{"formula": "YSnTe3", "sg": "R-3", "xc": "ML-r2SCAN", "E_f [eV per atom]": -0.90}